ML-r²SCAN predicts that the crystalline RuTa/a-ZrO<sub>2</sub> interface, with 4.5 interfacial O atoms per nm² (remark: a learned potential made the glass) has an ideal work of separation with unrelaxed surfaces of 3.47 J/m2.

ML-r²SCAN predicts that amorphous Zr63W30Al7 (remark: a learned potential made the glass) has an energy of formation ΔE<sub>f</sub> of 0.15 eV atom⁻¹.

an ML model of the study of adsorption in HSE06 (starting from r2SCAN's structures) gives the (001) surface of Mn2Si3 (P-4c2) an adsorption energy E<sub>ads</sub> of O at the HSE06 level of -0.51 eV.

ML-r2SCAN+U gives the (110) face of Cs<sub>2</sub>NaFeF<sub>6</sub> (Fm-3m) an ionization energy of 6.87 eV.